| crystal | symmetry | system | method | result |
|---|---|---|---|---|
| BaPtInSn2 | I4mm | - | ML-DFT (r2SCAN) | lowest unscreened intraband plasma energy over electric-field directions 3.84 eV |
| SrCaAuBi | F4̄3m | - | ML-r2SCAN+rVV10 | stiffness coefficient c44 17.3 GPa |
| K₆TiSiO₇ | P2₁/c | - | ML-DFT (r2SCAN) | linear pressure coefficient of E_g 107 meV/GPa |
| Li2MnGeO4 | Pmn21 | - | ML-r2SCAN+U | electron effective mass m_e* along the c direction 0.45 m₀ |
| BaSrFe₄P₄ | C2/m | - | ML-DFT (r2SCAN) | stiffness coefficient c44 41.4 GPa |
| indium(III) bromide (InBr₃) | R3̄ | - | ML-r2SCAN+rVV10 and r2SCAN | averaged LO-phonon energy E_LO 21.0 meV |
| Mg₂LaMo₄Sn | I4/mmm | - | ML-DFT (r2SCAN) | Fermi-surface rms average of v_F 3.52 ×10⁵ m/s |
| Al₂SnO₄ | Ama2 | - | ML-DFT (r2SCAN) | Δn 0.095 |
| ScMg₂Au | Cmcm | - | ML-DFT (r2SCAN) | intensity reflection coefficient at 650 nm 65.7 % |
| GaIn₂As₃ | Cc | - | ML-DFT (r2SCAN) | gap to the next-higher conduction band 1.28 eV |
| CaCu₂N₂ | P4/nmm | - | ML-DFT (r2SCAN) | imaginary part of the interband dielectric function at 1.5 eV 4.59 |
| InCoTe | Cmc2₁ | - | ML-DFT (r2SCAN) | mean sound velocity v_m 2.37 km s⁻¹ |
| Sr3Y2SiAg2Se7O2 | P1 | (1-11) surface, from the bulk band edges | ML-hybrid DFT (HSE06) | EA 2.79 eV |
| PuPaMoO₆ | P4₂nm | - | ML-r2SCAN+U and HSE06 | magnitude of the hydrostatic piezoelectric coefficient d_h 1.04 pC/N |
| Ru3O4Br | P-1 | - | ML-r2SCAN+rVV10 | Debye temperature 374 K |
| Ca₄Mg₃ | I4/mmm | - | ML-DFT (r2SCAN) | Fermi-surface rms average of v_F 5.96 ×10⁵ m/s |
| CaAg₂HfO₄ | P2₁/c | - | ML-r2SCAN with spin–orbit coupling | linear spin-splitting coefficient for holes 0.0000 eV Å |
| CaZnSr | P6₃/mmc | - | ML-DFT (r2SCAN) | largest principal plasma frequency 3.84 eV |
| Rb2U3MoO12 | R-3m | - | ML-r2SCAN+U | crystallographic density D_x 5.84 g/cc |
| Fr₃Ca₂NpO₆ | C2/m | - | ML-r2SCAN shifted to the HSE06 gap | real part of the complex refractive index at 589 nm 1.97 |
| Ca3(SeO4)(TeO3)2 | P21 | - | ML-DFT (r2SCAN) | highest zone-centre LO frequency 919 cm-1 |
| Ag₂SbAl | C2/c | - | ML-DFT (r2SCAN) | small-sphere absorption in water over the 400–700 nm range 12.2 μm²/μm³ |
| ScMgCo | Fmmm | - | ML-DFT (r2SCAN) | imaginary part of the interband dielectric function at 2 eV 19.5 |
| SrZn₄Se₅ | P3m1 | - | ML-DD-r2SCANH with spin-orbit coupling | difference between the lowest direct and fundamental band gaps (E_dir − E_g) in DD-r2SCANH 0.001 eV |